Machine-learning estimates, not calculations

- monoclinic HfO2, Hf on O's site next to interstitial Li: ML-estimated HSE06 pair binding energy (Hf_O(-1) + Li_i(+1) → Hf_O–Li_i(0)) 0.73 eV